Predictions of a model fitted to DFT for known or invented materials:

We ran ML-r2SCAN+rVV10 with HSE06 band edges on a film of C2/c Nb2O5 (001) on P63/mmc GaSe (0001) and found that its hole barrier from Nb2O5 into GaSe is -3.38 eV.

When a film of P-3m1 Mg3Sb2 (0001) on P42/mnm ZnF2 (101) is calculated with ML-r2SCAN+rVV10 with HSE06 band edges, the hole barrier from Mg3Sb2 into ZnF2 is 5.36 eV.

We ran ML-r2SCAN+rVV10 with HSE06 band edges on P63mc CdSe(10-10) on P63mc ZnO(10-10) and found that its hole barrier from CdSe into ZnO is 1.05 eV.

When R-3m TlBiS2(10-11) on R-3m Sb2Te2Se(0001) is calculated with ML-r2SCAN+rVV10 with HSE06 band edges, the hole barrier from TlBiS2 into Sb2Te2Se is 0.10 eV.